# Machine-learning estimates

With ML-r2SCAN, we obtain for Ca₃Pd₂Cu₇ (space group R-3m) a plasma frequency of 4.55 eV.